All values below are estimates from a machine-learned model of what the named method would give, not calculations or measurements. Some random noise has been added.

The pairing energy (neutral pair from neutral constituents, positive = bound) obtained with ML-estimated hybrid DFT (HSE06) for N on O's site next to interstitial Zr in alpha-SnO (P4/nmm) is 0.94 eV.
Checked the ML-estimated hybrid DFT (HSE06) binding energy E_b (neutral pair from neutral constituents, positive if bound) for Cl on Ge's site next to interstitial Co in diamond-cubic Ge (Fd-3m) and got 1.66 eV.
ML-estimated DFT (r2SCAN) best-site segregation energy for one O atom in an interstitial position in the interfacial region of a-B₀.₉Hf₀.₁O₁.₅₅/Si(001) (remark: an idealized interface; a learned potential made the glass): -1.4 eV.
System: the Al-N pair (Al_C–N_i) in C (Fd-3m, no. 227); functional: ML-estimated hybrid DFT (HSE06); pair binding energy for neutral pair from neutral constituents (positive if bound): about 2.3 eV.
As for Bi incorporated on the Te sublattice paired with Se incorporated on the Te sublattice in zinc-blende CdTe (F$\bar{4}$3m), the binding energy of the complex (> 0 is attractive) for neutral defects with ML-estimated hybrid DFT (HSE06) comes out at -0.1 eV.
The short answer is that the ML-estimated hybrid DFT (HSE06) binding energy of the complex (positive means attraction) for neutral pair from neutral constituents for a vacancy of O next to Au on In's site in bixbyite In2O3 (Ia-3) is 2.4 eV.
This section concerns N on Si's site next to Na on Ge's site in zinc-blende SiGe (F-43m, an ordered alloy), whose E_bind for neutral defects (energy cost of separating the pair) in ML-estimated hybrid DFT (HSE06) is 2.92 eV.
Note on the Pd(001)/wurtzite-structured ZnO(101̄0) boundary decorated with a sheet density of 3.6e14 S atoms per cm² (remark: this method failed a lab check: a work of adhesion's change between two substrates): work of separation (relaxed separated slabs minus the joined interface, per unit area, with the impurity on its preferred side) with ML-estimated r2SCAN+rVV10 is 0.9 J m⁻².
If ML-estimated DFT (r2SCAN) is used for substitutional Se in the interfacial region of Al/Si(111) (remark: an idealized interface), the resulting interfacial dopant segregation energy is -1.78 eV.
According to ML-estimated hybrid DFT (HSE06), the binding energy (positive if they attract) (between neutral defects) for the Al_Hf-Crᵢ complex in HfZrO₄ (Pc, ordered arrangement of the alloy atoms) equals 5.61 eV.
